Machine-learning estimates, not calculations

When the gallium–potassium complex (Ga_i–K_i) in wurtzite gallium nitride is calculated with estimated HSE (remark: shallow levels aren't counted), the transition level below conduction band (+2/0) is 0.22 eV.
When interstitial Cu next to interstitial F in 4H-SiC [P63mc] is calculated with ML-estimated HSE (remark: shallow levels aren't counted), the transition level below conduction band (+2/0) is 2.62 eV.
When the lithium–nitrogen complex (Li_Hf–N_i) in HfZrO4 (HZO) [Pc, #7] (modeled as an ordered alloy) is calculated with surrogate HSE (remark: shallow levels aren't counted), the transition level below conduction band (+1/0) is 3.96 eV.
When the beryllium–beryllium complex (Be_i–Be_i) in zinc-blende SiGe [F-43m, #216] (modeled as an ordered alloy) is calculated with ML-predicted HSE (remark: shallow levels aren't counted), the transition level below conduction band (+2/0) is 0.66 eV.